According to ML-r2SCAN, the interface between CaNb and a-ZrO2 (remark: a learned potential made the glass; this method failed a lab check) has an effective work function of 3.54 eV. At the ML-r2SCAN level, the interface between crystalline IrNb and a-ZrO2, with 2 interfacial O atoms per nm² (remark: a learned potential made the glass; this method failed a lab check) shows an effective work function of 4.15 eV. At the ML-r2SCAN level, the interface between PbOs and a-HfSiO4 (remark: a learned potential made the glass; this method failed a lab check) shows an effective work function of 4.26 eV. At the ML-r2SCAN level, AlLu on amorphous SiO2 (remark: a learned potential made the glass; this method failed a lab check) shows an effective work function of 3.43 eV. According to ML-r2SCAN, the interface between Ir3Ta and a-Al2O3 (remark: a learned potential made the glass; this method failed a lab check) has an effective work function of 4.66 eV. According to ML-r2SCAN, crystalline IrW on amorphous ZrO2 (remark: a learned potential made the glass; this method failed a lab check) has an effective work function of 4.37 eV. According to ML-r2SCAN, the interface between TaPb and a-HfO2 (remark: a learned potential made the glass; this method failed a lab check) has an effective work function of 4.22 eV. At the ML-r2SCAN level, crystalline ReN on amorphous Al2O3 (remark: a learned potential made the glass; this method failed a lab check) shows an effective work function of 4.75 eV.